Compound	Space group	Functional	Interband imaginary permittivity ε″ at 0.75 eV
NaRu2Ga2C	P4/mmm	ML-r2SCAN	20.0
Mg2NiGe5Au4	Pmm2	ML-r2SCAN	58
NbAl2	P63/mmc	ML-r2SCAN	45.8
CaIn2Cu2Rh	F-43m	ML-r2SCAN	38.7
ZrAlB$_4$	P6/mmm	ML-r2SCAN	10.2
Fe11Co3Ir2Pt	Imm2	ML-r2SCAN	45.4
SrNdMn$_2$O$_6$	P4/mmm	ML-r2SCAN+U	1.87
SrPtZnGa	R3m	ML-r2SCAN	35.7
YLaGe	P-62m	ML-r2SCAN	20.6
HfAs	P63/mmc	ML-r2SCAN	42.4
Sc$_4$Pd$_3$Ga	P4/mmm	ML-r2SCAN	32.0
Sc$_2$MgHfN	P4/mmm	ML-r2SCAN	15.8
Sr$_3$Zn$_2$SnSi	Imm2	ML-r2SCAN	9.1
LiFe2Pd2	P-62m	ML-r2SCAN	37.8
Y2Pd6Sb3	P-62m	ML-r2SCAN	46.4
Mg$_3$ZnGa$_2$	Cmmm	ML-r2SCAN	27.3